# Approximate values from a learned model for known or invented materials

Pt9Ga2Sn (space group P4/mmm) was studied in ML-HSE, where its predicted band-gap energy equals 0.00 eV.

Within ML-r²SCAN, the (01-1) surface of Cd4LaBiTa2O12 (space group P1) is found to have a γ_surf of 1.04 J/m^2.